Source of all values: a machine-learned model estimating the named method's output, not calculations or measurements. Some random noise has been added.

The value we adopt for the ML-hybrid DFT (HSE06) association energy (neutral pair from neutral constituents, isolated defects minus complex) of the Ge–Br complex ($\mathrm{Ge_{Zn}}$–$\mathrm{Br_{Se}}$) in zinc monoselenide (ZnSe) is 1.1 eV.
The ML-hybrid DFT (HSE06) association energy (neutral pair from neutral constituents, isolated defects minus complex) for a C atom occupying an O lattice site adjacent to a W atom occupying a Si lattice site in tetragonal HfSiO₄ (I4₁/amd, no. 141) is about 2.9 eV.
Method: ML-hybrid DFT (HSE06); property: binding energy E_b for neutral defects (positive if bound); structure: a complex of S at an interstitial site and a Fe dopant on a Si site in beta-silicon nitride; value: 2.6 eV.
ML-hybrid DFT (HSE06) | a complex of a N interstitial and a F interstitial in zinc-blende boron arsenide | binding energy for neutral pair from neutral constituents (positive if bound) | 2.6 eV
If you need the Eb for neutral pair from neutral constituents (positive means attraction) for the Nb_Al–Br_O complex in corundum (alumina), ML-hybrid DFT (HSE06) gives about -1.1 eV.
We consider the complex formed by substitutional F and the Na interstitial in diamond (C), for which the ML-hybrid DFT (HSE06) complex binding energy (neutral defects, > 0 is attractive) is 6.4 eV.
The value we adopt for the ML-hybrid DFT (HSE06) binding energy (positive if they attract) (between neutral defects) of the Ni-Ni pair (Niᵢ–Ni(Cd)) in zinc-blende cadmium telluride is 1.2 eV.
Within ML-hybrid DFT (HSE06), the binding energy (energy released on pairing) for neutral pair from neutral constituents for a vacancy of O next to Te on O's site in MgO (Fm-3m) comes to 0.3 eV.
The pairing energy (> 0 is attractive) for neutral pair from neutral constituents obtained with ML-hybrid DFT (HSE06) for a pair made of a Si-on-Ce substitution and a P-on-O substitution in ceria (ceric oxide) is 6.5 eV.
Property: pair binding energy (neutral defects, positive = bound); system: a silicon–sulfur defect pair (Si_As–Sᵢ) in cubic BAs; ML-hybrid DFT (HSE06) value: 1.5 eV.
For a substitutional Si impurity at the Ti site adjacent to a substitutional Bi impurity at the O site (Si_{Ti}–Bi_{O}) in rutile titanium dioxide (P4_2/mnm, no. 136), the ML-hybrid DFT (HSE06) E_bind (neutral defects, isolated defects minus complex) is 1.7 eV.
The short answer is that the ML-hybrid DFT (HSE06) binding energy (positive if they attract) (between neutral defects) for a Li_Mg-B_Mg pair in magnesium oxide is 5.8 eV.
Note that the ML-hybrid DFT (HSE06) binding energy (positive if they attract) (between neutral defects) for a pair made of a N atom occupying an O lattice site and a vanadium atom occupying an In lattice site in bixbyite In2O3 is about 3.4 eV.
For cobalt on the lanthanum site complexed with an aluminum monovacancy (Co<sub>La</sub>–V<sub>Al</sub>) in rhombohedral AlLaO<sub>3</sub>, we find the ML-hybrid DFT (HSE06) pairing energy for neutral defects (> 0 is attractive) to be about 0.8 eV.
In ML-hybrid DFT (HSE06), the E_bind (> 0 is attractive) for neutral defects associated with the palladium-bromine pair (Pd_i–Br_Se) in zinc-blende ZnSe is 0.9 eV.
In this work, the pairing energy (neutral defects, positive if bound) for the complex formed by C incorporated on the Be sublattice and Na incorporated on the Be sublattice in bromellite (beryllium monoxide) at the ML-hybrid DFT (HSE06) level is 6.9 eV.
